Learned estimates of DFT results for materials that may not exist

When a dilute S impurity in hexagonal W in P63/mmc, no. 194 is calculated with ML-r2SCAN, the E_sol relative to the pure solute element is 2.72 eV.